## Fr₃KTe₂O₈ in No. 164
ML-r2SCAN shifted to the HSE06 gap results
η_max of an ideal 0.5 μm thick solar cell (direct transitions only): 0.1 %

## Li₂₄Nb₇PO₃₂ in No. 160
ML-HSE06 results
V/N: 9.73 Å3/atom

## Ba₄Au₃Sn in No. 25
ML-r²SCAN results
interband part of Im ε(ω) at a photon energy of 1.5 eV: 14.3

## Rh₂SnTe in No. 166
ML-r²SCAN results
interband part of Im ε(ω) at a photon energy of 1.25 eV: 24.4

## C₁₅H₁₈ClNO in No. 4
ML-r2SCAN+rVV10 and PBEsol+U results
infrared intensity sum: 5390 km/mol

## Y₃InTe₆ in No. 36, (110) surface, from the bulk band edges
ML-HSE06 results
EA: 4.08 eV

## RaZn₂Si₂O₇ in No. 63
ML-r²SCAN results
width of the widest forbidden frequency range between phonon bands: 158 cm^-1

## PbCr₂O₈ in No. 164
ML-r2SCAN+rVV10 results
energy separation ΔE to the next valence band: 0.009 eV